At the ML-r2SCAN with HSE06 band edges level, HfNi2Si2 on Cd2SeTe(110) (remark: this method failed a lab check) shows an n-SBH of -0.2 eV.